Surrogate-model predictions

1. Imm2 Cu2SnTe3(121) on Ibam SiS2(100): surrogate r²SCAN+rVV10 (remark: this method failed a lab check: work of separation) work of separation 0.17 J/m²